LiBe4As3 (space group R3m), at 300 K by ML-r2SCAN+rVV10 -> κ<sub>lat</sub> without phonon-isotope scattering 11.9 W m-1 K-1
SmCdB5O10 (space group P21/c), at 300 K by ML-DFT (r2SCAN) -> κ<sub>lat</sub> without phonon-isotope scattering 3.7 W m-1 K-1
BaMnBi<sub>2</sub>O<sub>6</sub> (space group P-1), at 300 K by ML-r2SCAN+U -> κ<sub>lat</sub> without phonon-isotope scattering 1.80 W m-1 K-1
LaAg<sub>2</sub>Zn<sub>2</sub>GaW<sub>2</sub>O<sub>12</sub> (space group I4<sub>1</sub>/acd), temperature: 300 by ML-DFT (r2SCAN) -> κ<sub>L</sub> (avg., isotopically pure, 300 K, r2SCAN-BTE) 1.44 W m-1 K-1
Cu<sub>2</sub>CdGeTe<sub>3</sub>Se (space group Cm) by ML-DFT (r2SCAN) -> κ<sub>L</sub> (avg., isotopically pure, 300 K, r2SCAN-BTE) 4.2 W m-1 K-1
BaCaGa<sub>4</sub>Te<sub>3</sub>S<sub>3</sub> (space group Pm) by ML-r2SCAN+rVV10 -> κ<sub>L</sub> (avg., isotopically pure, 300 K, r2SCAN-BTE) 1.44 W m-1 K-1
Y<sub>4</sub>TiSi<sub>2</sub>O<sub>9</sub>F<sub>6</sub> (space group Cmcm), at 300 K by ML-DFT (r2SCAN) -> κ<sub>lat</sub> without phonon-isotope scattering 4.4 W m-1 K-1
CrNbO<sub>4</sub> (space group Cmcm), at 300 K by ML-r2SCAN+U -> κ<sub>lat</sub> without phonon-isotope scattering 21.1 W m-1 K-1
Cs<sub>3</sub>Ag<sub>3</sub>Te<sub>2</sub>SO<sub>9</sub> (space group I2<sub>1</sub>2<sub>1</sub>2<sub>1</sub>), at 300 K by ML-r2SCAN+rVV10 -> κ<sub>lat</sub> without phonon-isotope scattering 0.46 W m-1 K-1
BeFe2O4 (space group Pnma), temperature: 300 by ML-DFT (r2SCAN) -> κ<sub>L</sub> (avg., isotopically pure, 300 K, r2SCAN-BTE) 11.2 W m-1 K-1
Cs<sub>5</sub>NiO<sub>4</sub> (space group P2<sub>1</sub>/c), at 300 K by ML-r2SCAN+U -> κ<sub>lat</sub> without phonon-isotope scattering 0.57 W m-1 K-1
CdBe<sub>2</sub>Se<sub>3</sub> (space group Cc) by ML-r2SCAN+rVV10 -> κ<sub>L</sub> (avg., isotopically pure, 300 K, r2SCAN-BTE) 9.1 W m-1 K-1
C<sub>14</sub>H<sub>11</sub>KO<sub>4</sub> (space group C2/c), at 300 K by ML-r2SCAN+rVV10 -> κ<sub>lat</sub> without phonon-isotope scattering 1.25 W m-1 K-1
ZnAl<sub>2</sub>SiN<sub>4</sub> (space group I-42m), at 300 K by ML-DFT (r2SCAN) -> κ<sub>lat</sub> without phonon-isotope scattering 79 W m-1 K-1
CaBAsO5 (space group P21/c), at 300 K by ML-DFT (r2SCAN) -> κ<sub>lat</sub> without phonon-isotope scattering 4.9 W m-1 K-1
Li<sub>3</sub>PS<sub>4</sub> (space group I-42m) by ML-r2SCAN+rVV10 -> κ<sub>L</sub> (avg., isotopically pure, 300 K, r2SCAN-BTE) 6.5 W m-1 K-1